Neural-network predictions

[ML-r2SCAN] Ir-Pd-Pt compound Ir5Pd35Pt24 [No. 127]: bare plasma frequency ωpl = 4.17 eV